Compound & Theory & Unrelaxed work of separation [J/m²] \\
\hline
zirconium trisulfide monolayer/vanadium diselenide & ML-r²SCAN+rVV10 & 0.3 \\
gallium telluride monolayer/gallium(010) & ML-r²SCAN+rVV10 & 0.4 \\
antimonene monolayer/iridium(111) & ML-r²SCAN+rVV10 & 1.9 \\
tungsten diselenide monolayer/purple plague (111) & ML-r²SCAN+rVV10 & 0.5 \\
phosphorene monolayer/rhodium(111) & ML-r²SCAN+rVV10 & 3.8 \\
tin monoxide monolayer/cobalt(10$\bar{1}$0) & ML-r²SCAN+rVV10 & 1.6 \\
monolayer MoSSe (S side down) on Sn(101) & ML-r²SCAN+rVV10 & 0.4 \\
zirconium nitride chloride monolayer/zirconium ditelluride & ML-r²SCAN+rVV10 & 0.2 \\
MoSSe monolayer (Se side down)/PtTe & ML-r²SCAN+rVV10 & 0.3 \\
WSSe monolayer (S side down)/rhodium(100) & ML-r²SCAN+rVV10 & 1.6 \\
WSSe monolayer (S side down)/platinum ditelluride & ML-r²SCAN+rVV10 & 0.3 \\
monolayer SnSe on HfTe2 & ML-r²SCAN+rVV10 & 0.3 \\
monolayer WSi2N4 on Pd(100) & ML-r²SCAN+rVV10 & 0.7 \\
monolayer PtTe2 on Pt(111) & ML-r²SCAN+rVV10 & 1.8 \\
WSSe monolayer (Se side down)/niobium diselenide & ML-r²SCAN+rVV10 & 0.3 \\
monolayer GaTe on Pd(111) & ML-r²SCAN+rVV10 & 1.4 \\
hafnium diselenide monolayer/tantalum disulfide & ML-r²SCAN+rVV10 & 0.3 \\
α-In$_{2}$Se$_{3}$ monolayer (tetrahedral indium down)/molybdenum disilicide (110) & ML-r²SCAN+rVV10 & 1.4 \\
monolayer PtSe2 on ZrTe2 & ML-r²SCAN+rVV10 & 0.3 \\
palladium disulfide monolayer/tin(101) & ML-r²SCAN+rVV10 & 0.4 \\
monolayer GeSe on Pd(100) & ML-r²SCAN+rVV10 & 2.9 \\
monolayer Bi2Se3 on Ti3C2Cl2 & ML-r²SCAN+rVV10 & 0.2 \\
monolayer GeS on Sb(01-12) & ML-r²SCAN+rVV10 & 0.4 \\
monolayer GeSe on CoSi2(111) & ML-r²SCAN+rVV10 & 1.2 \\